formula  space group  theory  static dielectric constant
LiI·2H$_{2}$O  P$\bar{1}$  ML-r²SCAN  5.09
KSr$_{2}$AtO$_{6}$  Fdd2  ML-r²SCAN  10.4
Ca$_{3}$SiO$_{4}$Cl$_{2}$  P$\bar{1}$  ML-r²SCAN  9.9
BaCdSbH  P4/nmm  ML-r²SCAN  19.5